| Formula | Space group | Case | Functional | Ionisation energy [eV] |
|---|---|---|---|---|
| tetragonal Be5Zn7AsP7(100) surface | P-4m2, #115 | from the bulk band edges | ML-r²SCAN | 4.88 |
| monoclinic AsTe2(10-1) surface | P21, #4 | from the bulk band edges | ML-r2SCAN+rVV10 | 4.87 |
| tetragonal CuGa2STe2(101) surface | I-4m2, #119 | from the bulk band edges | ML-HSE | 5.26 |
| K3GaV2O8 | C2 | (150) surface, from the bulk band edges | ML-r²SCAN | 6.76 |
| orthorhombic Ba2HgO3(110) surface | Immm, #71 | from the bulk band edges | ML-HSE | 4.38 |
| monoclinic Th(SeO3)2(100) surface | P21/c, #14 | from the bulk band edges | ML-HSE | 8.03 |
| rhombohedral Ca4MgSe5(10-11) surface | R-3m, #166 | from the bulk band edges | ML-HSE | 5.36 |
| orthorhombic FeSb2Se4(102) surface | Pnma, #62 | from the bulk band edges | ML-r²SCAN | 4.87 |
| triclinic La3Ta6W2Se6O35(001) surface | P-1, #2 | from the bulk band edges | ML-r2SCAN+U | 4.96 |
| orthorhombic BiSr2PO6(301) surface | Pnma, #62 | from the bulk band edges | ML-HSE | 6.21 |
| monoclinic ScMoO4Cl(110) surface | C2/m, #12 | from the bulk band edges | ML-HSE | 9.51 |
| monoclinic ScWN3(10-1) surface | P21/m, #11 | from the bulk band edges | ML-r²SCAN | 5.58 |
| tetragonal Cs2SrCl4(101) surface | I4/mmm, #139 | from the bulk band edges | ML-r2SCAN+rVV10 | 6.62 |
| triclinic Y3BiO7(102) surface | P-1, #2 | from the bulk band edges | ML-r²SCAN | 6.58 |
| cubic TiRhSb(100) surface | F-43m, #216 | from the bulk band edges | ML-r²SCAN | 4.38 |
| tetragonal Ag2HgSnTe4(101) surface | I-42m, #121 | from the bulk band edges | ML-HSE | 5.35 |